# Estimates from a network trained on simulations for materials that may not exist (not calculations)

With ML-r2SCAN+U, we obtain for Cs2VOF5 (space group I4mm) a volumetric mass density of 4.0 g/cm³.
Calculations on YbBSn4 (space group Cmcm) with ML-r2SCAN yield a volumetric mass density of 7.6 g/cm³.
With ML-r2SCAN, we obtain for AgGeF3 (space group P1) a volumetric mass density of 4.8 g/cm³.
With ML-r2SCAN, we obtain for Hf3Pt2ZnInSn2 (space group P3m1) a volumetric mass density of 12 g/cm³.